Al2SbSe in R3m by ML-HSE06 => estimated band gap 0.29 eV
Cu (copper), Ga at infinite dilution by ML-r2SCAN => heat of solution from its element -0.45 eV
Gd$_{3}$ONS$_{2}$ in #12, neutral V$_{\mathrm{S}}$ center, S-rich by ML-r2SCAN => formation energy 5.02 eV
(310)-oriented Ga$_{3}$AuPt$_{4}$ surface in #229 by an ML model of the study of adsorption in HSE06 (starting from r2SCAN's structures) => adsorption energy of CH3 by HSE06 0.60 eV
BaZrTa2O8 in P3 by ML-r2SCAN => hole mass 5.1 m_e
ZrInBi in Cmm2 by ML-r2SCAN+rVV10 => plasma frequency 3.63 eV
V$_{3}$In$_{3}$TeWO$_{15}$ in #13, at 300 K by ML-r2SCAN+U => isotopically pure lattice thermal conductivity 3.5 W/(m K)
(110)-oriented antifluorite dicalcium silicide surface by ML-r2SCAN => ionization potential 3.17 eV
C$_{26}$H$_{26}$N$_{2}$O$_{3}$S in #1 by ML-r2SCAN+rVV10 => electron effective mass 8.9 m_e
Rb3CrF6 in P21/c by ML-r2SCAN+U => electron effective mass 10.5 m_e
TiSrGeO$_{5}$ in #119, at 300 K by ML-r2SCAN => isotopically pure lattice thermal conductivity 4.7 W/(m K)
CHO in #2, neutral V$_{\mathrm{O}}$ center, O-rich by ML-r2SCAN => formation energy 2.67 eV